# Approximate values from a learned model for real and hypothetical materials (not calculations)

We ran ML-DFT-r2SCAN on a neutral vacant N site (Va_N) in lead indium nitride (PbIn26N27) [F-43m, no. 216] (N-rich) and found that its defect formation enthalpy ΔHf is -0.20 eV.